the NiTe₂–single-layer MoSSe (S side down) interface was studied in ML-r2SCAN+rVV10, where its rigid work of separation equals 0.30 J/m2.
the Au(100)–single-layer SnSe interface was studied in ML-r2SCAN+rVV10, where its rigid work of separation equals 1.02 J/m2.